# Predictions of a model fitted to DFT for possibly hypothetical materials

* Sr dissolved in Ir at 650 K: ML-r2SCAN free energy of segregation to grain boundaries -2.3 eV